ML-DFT (PBEsol) gives DyMn6Ge6 [P6/mmm] a phonon-limited resistivity at 300 K of 77 μΩ cm.

ML-r2SCAN meta-GGA gives Ba12Y2In4Rh5 [C2/c] a phonon-limited resistivity at 300 K of 207 μΩ cm.

ML-r2SCAN meta-GGA gives SrCa2LaPd [Amm2] a phonon-limited resistivity at 300 K of 65 μΩ cm.

ML-r2SCAN meta-GGA gives HoRu2P2 [I4/mmm] a phonon-limited resistivity at 300 K of 21.8 μΩ cm.

ML-r2SCAN meta-GGA predicts that Zr3GaCu2 [P63/mmc] has a phonon-limited resistivity at 300 K of 110 μΩ cm.

ML-r2SCAN meta-GGA gives In2Ga3Cu6Sn4Te14 [Cmcm] a phonon-limited resistivity at 300 K of 97 μΩ cm.

ML-r2SCAN meta-GGA predicts that SiPd2Te2 [Ibam] has a phonon-limited resistivity at 300 K of 48 μΩ cm.

ML-r2SCAN meta-GGA gives NdGaSb2 [C2221] a phonon-limited resistivity at 300 K of 36.7 μΩ cm.

ML-r2SCAN meta-GGA gives Ta4Ag3AuO14 [Fd-3m] a phonon-limited resistivity at 300 K of 94 μΩ cm.

ML-r2SCAN meta-GGA gives SrY3Ga2Ir2Au9 [Pm] a phonon-limited resistivity at 300 K of 37.1 μΩ cm.

ML-r2SCAN meta-GGA gives V3Al2B2 [Cmmm] a phonon-limited resistivity at 300 K of 25.9 μΩ cm.

ML-DFT (PBEsol) gives AuSbTe4 [P-3m1] a phonon-limited resistivity at 300 K of 35.9 μΩ cm.